Estimates, from a fitted model

# ML-estimated formation enthalpy [eV/atom]; ML-estimated highest optical mode frequency [cm⁻¹]; ML-estimated mean atomic volume [Å³]
Rb2PtCl3.25Br0.75 is -1.54, 319, 32.5
SrSn2 [P63/mmc] is -0.53, 162, 31.9
Se0.93Te0.07 is 0.02, 248, 27.7
Ca3Sc4V2Ge4O22 is -2.91, 924, 12.52
Cs2V6SeO19 is -2.17, 1065, 15.22
Nd7YO12 is -3.75, 564, 16.23
LiAlH2CO5 is -2.07, 3304, 9.32
Be13Y is -0.18, 856, 9.54
TbOF is -4.21, 495, 13.45
Ba3La8Al4O21 is -3.61, 769, 14.72
NaMn2Cl5 is -1.71, 280, 23.9
PrTl12Cd3I21 is -0.75, 135, 38.5
K0.2Cs0.8Cl is -2.29, 138, 35.8
Mo0.84Au1.16 is 0.09, 222, 16.28
cesium orthovanadate is -2.33, 833, 23.3
TeWO6 is -1.61, 969, 12.25